| Crystal | Symmetry | System | Functional | Remark | Result |
|---|---|---|---|---|---|
| ordered USn$_{0.25}$Si$_{0.75}$Te | R$\bar{3}$m, no. 166 | - | ML-r2SCAN | - | intrinsic resistivity at 300 K 103 μΩ-cm |
| CdGaSbS | R3m, no. 160 | vacant S site | ML-r²SCAN+rVV10 with HSE06 band edges | further charges may be stable | acceptor ionization energy (0/−1) 0.88 eV |